Estimates for ideal, clean interfaces

Pm-3m VRh3(110) on Fd-3m YPt2(110) by ML-r2SCAN+rVV10 → work of interfacial separation 4.71 J/m^2